Surrogate-model predictions

At the surrogate HSE06 level, a Sc substitutional on Hf complexed with a Si substitutional on Hf in baddeleyite-type HfO2 shows a binding energy (positive if they attract) (between neutral defects) of 0.68 eV.

At the estimated HSE06 level, interstitial Cu complexed with interstitial Mn in corundum (Al2O3) shows a binding energy (positive if they attract) (Cu_i(+3) + Mn_i(+3) → Cu_i–Mn_i(+6)) of -2.16 eV.

According to ML-estimated HSE06, B on C's site next to Mn on Si's site in 4H-SiC (space group P63mc) has a binding energy (positive if they attract) (B_C(+1) + Mn_Si(+1) → B_C–Mn_Si(+2)) of 1.03 eV.